Estimates, from a fitted model

Each compound, then its ML-estimated shear modulus [GPa]
ScTaNbCrO₈: 90
Ti₀.₉Ga₀.₁: 51
Na2.7Ba0.3CdAs2: 20
Cu₂Ga₀.₁₉Ge₀.₈₁Se₃: 23
Pd₃N: 53
IrRuS₄: 100
Ti₃Si₀.₉₃Ge₀.₀₇C₂: 140
Y₄C₃: 35
Ba21Ga40 (P31m): 25
MnAg₂Au₂: 33
Cu₀.₇₅Ga₀.₂₅: 46